These calculated values have been blurred a little, so none is exact

Calculations on a nearest-neighbor V_O–V_Hf pair in hafnon (hafnium silicate) with approximate DFT-HSE06 (remark: v_Hf(-4) may not be converged) yield a pair binding energy for EF = Ev + Eg/2 (isolated defects minus complex) of 3.89 eV.
Calculations on Al migration by the interstitial mechanism in La2O3 (P-3m1) (hexagonal, charge +3) with approximate DFT-HSE06 (remark: The lowest form distorts the whole of the smaller supercell, so paths through it had only the larger one's lighter search; The lowest form's or the saddle's largest moves, in the smaller cell and then in HSE06, add up to over 0.8 Å, so HSE06's value is less sure) yield a ΔEm for migration in the (0 0 1) plane of 1.22 eV.